Estimated by a model fitted to DFT

| crystal | method | ideal work of separation (W_sep) [J m-2] |
|---|---|---|
| tetragonal AuI (001)/cubic ScN (100) stack | ML-estimated r2SCAN+rVV10 | 0.4 |
| cubic CaTe (100)/tetragonal MgF2 (110) stack | ML-estimated r2SCAN+rVV10 | 0.56 |
| cubic Ag2O (110)/fluorite CaF2 (110) stack | ML-estimated r2SCAN+rVV10 | 0.94 |
| β-Mo2N (100)/monoclinic Ni3Sn4 (001) stack | ML-estimated r2SCAN+rVV10 | 2.42 |